formula  symmetry  case  functional  formation energy of a close antisite pair [eV]
LiEu₄B₃N₆  Im-3m, #229  Eu_Li + Li_Eu antisite pair, charge: 0  ML-r2SCAN meta-GGA  1.28